Estimates, from a fitted model

# ML-estimated bulk modulus [GPa]; ML-estimated melting point T_m [kelvins]; ML-estimated enthalpy of formation [eV/atom]
Ti3Ag3As3Pd4: 135, 1371, -0.56
Mn3Te4: 28.8, 1115, -0.45
DyGa6Co6 (space group Cmcm): 151, 1410, -0.38
AlSi (space group I4_1/a): 84, 939, -0.01
Zr0.107Nb0.963S2: 64, 1615, -1.3
CdNiAsF: 83, 1077, -1.0
V0.1Nb0.9C0.964: 300, 3320, -0.69
Hf3Co: 118, 1712, -0.28
FeZrF6: 10.9, 1034, -3.4
Ho0.15Ce2.85YbO0.87: 48.0, 1290, -1.2
ZnGeO3: 195, 1595, -1.9
Co8Ni41: 188, 1656, -0.03
In0.1TePb0.9: 39.4, 1093, -0.36
LiZnBF6: 37.6, 728, -3.0
ErRu4P12: 181, 1712, -0.66
Sr2Cu4Sn3: 61, 1181, -0.36
BaNi4Si2: 105, 1408, -0.52
Nd4Mn3W2S6O27: 66, 1179, -2.3
Fe2.67Zn0.33O4: 184, 1686, -1.7
MnRh2C: 210, 1540, -0.22
Ta2S2O11: 54, 1244, -2.2
Ca2GaOsO6 (space group P2_1/c): 170, 1840, -2.4
Ti0.81Nb0.19N: 296, 3052, -1.7
RbH4Se3N3C3O (space group P-1): 11.2, 492, -0.27